Rough figures, taken from calculations and perturbed at random

compound & symmetry & case & functional & remark & result \\
\hline
hexagonal lanthanum oxide & P-3m1 & O self-interstitial paired with an O self-interstitial & approximate HSE06 & - & (2+/0) thermodynamic transition level above the valence band edge 1.25 eV \\
gallium nitride & - & Zn atom occupying a Ga lattice site paired with a Ga self-interstitial & approximate HSE06 & Zn_Ga–Ga_i(0) has rearranged away from the named sites & binding energy (Zn_{Ga}′ + Ga_{i}^• → (Zn_{Ga}-Ga_{i})^×, energy cost of separating the pair) 1.16 eV \\
monoclinic ordered Hf0.5Zr0.5O2 & Pc & Al atom occupying a Hf lattice site paired with a Mg atom occupying a Hf lattice site, long-range-ordered alloy & approximate HSE06 & the host may rearrange around Al_Hf–Mg_Hf(+1); a lower state of Al_Hf–Mg_Hf(+1) may be missing; the host may rearrange around Al_Hf–Mg_Hf(0) & (+/0) thermodynamic transition level above the valence band edge 1.05 eV \\
zinc telluride & - & interstitial Ge diffusion, neutral charge state & approximate r²SCAN & The lowest form's or the saddle's largest moves, in the smaller cell and then in HSE06, add up to over 0.8 Å, so HSE06's value is less sure & migration barrier for 3D percolation 1.23 eV \\
bixbyite indium oxide & Ia-3 & C atom occupying an O lattice site paired with a C atom occupying an O lattice site & approximate HSE06 & C_O–C_O(+6) may not be converged; the host may rearrange around C_O(+4); a level of C_O–C_O may be missing & binding energy (C_{O}^•• + C_{O}^•••• → (C_{O}-C_{O})^••••••, energy cost of separating the pair) -0.36 eV \\
monoclinic HfO2 & P21/c & S on O's site next to a vacancy of Hf & approximate HSE06 & S_O–v_Hf can rearrange into a lower defect; the host may rearrange around v_Hf(-2) & binding energy (S_{O}^× + v_{Hf}′′ → (S_{O}-v_{Hf})′′, energy cost of separating the pair) 4.92 eV \\
wurtzite beryllium oxide & P63mc & B atom occupying a Be lattice site paired with the H interstitial & approximate HSE06 & B_Be–H_i(-4) may not be converged & (2-/4-) thermodynamic transition level above the valence band edge 8.26 eV \\
tungstenite (tungsten disulfide) & P63/mmc & Cl atom occupying a S lattice site paired with an O atom occupying a S lattice site & approximate HSE06 & - & binding energy (neutral pair from neutral constituents, energy cost of separating the pair) 0.21 eV \\